Surrogate-model predictions

Within estimated r²SCAN+rVV10, hexagonal Be(0001) deposited on hexagonal Zr3Al3C5(0001) is found to have a work of separation of 2.63 J m-2.

Within estimated r²SCAN+rVV10, orthorhombic Co2Si(100) deposited on tetragonal MoO2(100) is found to have a work of separation of 1.76 J m-2.